Surrogate-model predictions

| Compound | Functional | Remark | Work of separation W_sep [J m-2] |
|---|---|---|---|
| VIr3(100) covered by Nb3Si2(111) | ML-predicted r2SCAN+rVV10 | - | 5.1 |
| NaYS2(10-14) covered by orthorhombic CaSnO3(001) | ML-predicted r2SCAN+rVV10 | - | 0.9 |
| Ge2Sb2Te5(0001) covered by Sb2Te(0001) | ML-predicted r2SCAN+rVV10 | this method failed a lab check: work of separation | 0.4 |
| I4/mcm TiSb2(110) on I4/mmm TiAl3(101) | ML-predicted r2SCAN+rVV10 | - | 2.4 |
| P63/mmc Hf(10-11) on Fm-3m GeTe(110) | ML-predicted r2SCAN+rVV10 | this method failed a lab check: work of separation | 2.4 |
| GaAs(110) covered by Si3Ge(110) [diamond structure (100)] | ML-predicted r2SCAN+rVV10 | - | 1.4 |
| CoPt(001) covered by TaAs(101) | ML-predicted r2SCAN+rVV10 | - | 4.4 |
| RbHgF3(100) covered by A15 W(100) | ML-predicted r2SCAN+rVV10 | this method failed a lab check: work of separation | 3.6 |
| I4/mcm V5Si3(101) on Fm-3m Rh(111) | ML-predicted r2SCAN+rVV10 | - | 5.5 |
| F-43m CuI(110) on Fddd Sc2Te3(001) | ML-predicted r2SCAN+rVV10 | - | 0.8 |
| ScF3(100) covered by Cu2GeTe3(010) | ML-predicted r2SCAN+rVV10 | this method failed a lab check: work of separation | 0.5 |
| Nb4AlC3(0001) covered by Hf2Si(001) | ML-predicted r2SCAN+rVV10 | - | 4.1 |
| Fe(111) covered by PdGa(111) | ML-predicted r2SCAN+rVV10 | - | 4 |
| Pnma BaBr2(101) on P21/c HfO2(10-1) | ML-predicted r2SCAN+rVV10 | - | 0.8 |
| KAgO(101) covered by PrMg(111) | ML-predicted r2SCAN+rVV10 | this method failed a lab check: work of separation | 1.3 |
| TaN(10-10) [P-62m] covered by Cu(111) | ML-predicted r2SCAN+rVV10 | - | 3.2 |
| MnPd(001) covered by TiSb2(110) | ML-predicted r2SCAN+rVV10 | - | 2.7 |
| SrTiO3(110) covered by Mo3Al2C(110) | ML-predicted r2SCAN+rVV10 | this method failed a lab check: work of separation | 1.9 |
| As2O5(100) covered by FePd(001) | ML-predicted r2SCAN+rVV10 | this method failed a lab check: work of separation | 3.3 |
| P42/mnm MoO2(101) on P-3m1 CaMg2Bi2(0001) | ML-predicted r2SCAN+rVV10 | this method failed a lab check: work of separation | 1.3 |
| R32 Ni3S2(10-11) on Pm-3m HfRu(110) | ML-predicted r2SCAN+rVV10 | - | 3 |
| I41/amd TiO2(101) on Cmce P(010) | ML-predicted r2SCAN+rVV10 | - | 0.3 |
| NbSe2(0001) covered by Ni3Sn4(100) | ML-predicted r2SCAN+rVV10 | - | 1.5 |
| Sr(001) in contact with CuAl2-structured Ta2Si(101) | ML-predicted r2SCAN+rVV10 | this method has passed no lab check, and failed one on pairs that react | 1.6 |
| P-3m1 HfSe2(0001) on P42/mnm MgSb2O6(001) | ML-predicted r2SCAN+rVV10 | - | 0.3 |
| CdTe(110) covered by SrNb2O6(010) | ML-predicted r2SCAN+rVV10 | - | 0.4 |
| Co3O4(100) covered by LaCuOS(001) | ML-predicted r2SCAN+rVV10 | - | 2.3 |
| I41md NbAs(001) on Pnma Ca2SiO4(100) | ML-predicted r2SCAN+rVV10 | this method failed a lab check: work of separation | 1.5 |
| Zr2InN(10-10) covered by NbAs(103) | ML-predicted r2SCAN+rVV10 | - | 1.8 |
| I222 Ag2BaSnSe4(001) on Fm-3m Cs2ZrCl6(110) | ML-predicted r2SCAN+rVV10 | - | 0.2 |
| KNO3(11-20) covered by Sn(100) | ML-predicted r2SCAN+rVV10 | this method failed a lab check: work of separation | 0.3 |
| P2O5(100) covered by In(101) | ML-predicted r2SCAN+rVV10 | this method failed a lab check: work of separation | 0.2 |